| formula | space group | theory | resistivity × MFP along the best axis [×10⁻¹⁶ Ω m²] |
|---|---|---|---|
| hexagonal Hf21Cr3Te4 | P-62m | ML-r2SCAN meta-GGA | 20.4 |
| hexagonal LaMgZn | P-62m | ML-r2SCAN meta-GGA | 12.8 |
| tetragonal Ba5AuGa2 | I4/mcm | ML-r2SCAN meta-GGA | 38.5 |
| rhombohedral Y2Ru3Cu | R-3m | ML-r2SCAN meta-GGA | 11.1 |
| tetragonal Ti2Y3 | P4/nmm | ML-r2SCAN meta-GGA | 24.4 |
| Zr4GeCBi | Cmcm | ML-r2SCAN meta-GGA | 20.0 |
| rhombohedral Y3Cu2AgRu2Au4 | R-3m | ML-r2SCAN meta-GGA | 16.9 |
| rhombohedral CaLaAs2 | R-3m | ML-r2SCAN+rVV10 | 15.8 |
| monoclinic Si2As2RuAu | C2/m | ML-r2SCAN+rVV10 | 18.1 |
| tetragonal V2NiRh | I4/mmm | ML-r2SCAN meta-GGA | 6.33 |
| orthorhombic Ti3ZrN | Cmcm | ML-r2SCAN meta-GGA | 11.7 |
| Ba3Zr8In3Ag3 | Pm | ML-r2SCAN meta-GGA | 26.5 |